Machine-learning estimates, not calculations

Formula; Method; Remark; Work of separation [J/m²]
P63mc Ru7B3(0001) on P-3m1 MgCl2(0001); ML-r2SCAN+rVV10; this method failed a lab check: work of separation; 0.61
Ca (111)/TaN-terminated Ta2N (11−21) (ε-Fe2N structure) stack; ML-r2SCAN+rVV10; this method has passed no lab check, and failed one on pairs that react; 1.99
cubic Laves phase HfMo2 (100) deposited on tetragonal ZrAl3 (001); ML-r2SCAN+rVV10; -; 3.88
MAX-phase Ti2GaN (0001) deposited on orthorhombic Na2PtO2 (011); ML-r2SCAN+rVV10; this method failed a lab check: work of separation; 0.89
tetragonal Ni2B (110) deposited on rhombohedral Al2O3 (0001); ML-r2SCAN+rVV10; this method failed a lab check: work of separation; 1.69
cubic NiAl (110) deposited on tetragonal Ba2ZrO4 (001); ML-r2SCAN+rVV10; this method failed a lab check: work of separation; 1.26
Au (001)/TaB (111) (CrB structure) stack; ML-r2SCAN+rVV10; this method has passed no lab check, and failed one on pairs that react; 3.3
Pm-3m MgAu(111) on F-43m ZnS(110); ML-r2SCAN+rVV10; this method failed a lab check: work of separation; 0.87
cubic Laves phase YPt2 (111) deposited on L21 Co2FeSi (111); ML-r2SCAN+rVV10; -; 3.63
cubic GaAs (110) deposited on tetragonal CdSiAs2 (101); ML-r2SCAN+rVV10; -; 0.69
NaCl-type TbAs (100) deposited on cubic LaSb (100); ML-r2SCAN+rVV10; -; 0.94
hexagonal WN (0001) deposited on fcc Cu (110); ML-r2SCAN+rVV10; -; 4.46
cubic RuSi (100) deposited on cubic ScPtSb (100); ML-r2SCAN+rVV10; -; 2.92
tetragonal TiH2 (101) deposited on hexagonal Tb (10-10); ML-r2SCAN+rVV10; -; 2.26
cubic YH2 (111) deposited on CuAu-I-type MnPt (101); ML-r2SCAN+rVV10; -; 2.19
bcc Cs (110) deposited on tetragonal CuInS2 (101); ML-r2SCAN+rVV10; this method failed a lab check: work of separation; 1.11
body-centered cubic Nb (100) deposited on cubic Mg3NF3 (100); ML-r2SCAN+rVV10; this method failed a lab check: work of separation; 1.31
cubic PdCu3 (100) deposited on tetragonal NbPd3 (001); ML-r2SCAN+rVV10; -; 3.92
orthorhombic ZrSi (010) deposited on cubic Laves phase NdPt2 (110); ML-r2SCAN+rVV10; -; 3.31
monoclinic Ti8Se3 (20-1) deposited on α-Al (110); ML-r2SCAN+rVV10; -; 3.52
P-6m2 TaN(10-11) on F-43m ZnSe(110); ML-r2SCAN+rVV10; this method failed a lab check: work of separation; 2.38
hexagonal PbI2 (0001) deposited on monoclinic VS4 (11-1); ML-r2SCAN+rVV10; -; 0.23
cubic LaNi2 (110) deposited on orthorhombic Hf3AlN (010); ML-r2SCAN+rVV10; -; 3.61
Fm-3m Ir(111) on I41md NbAs(103); ML-r2SCAN+rVV10; -; 3.29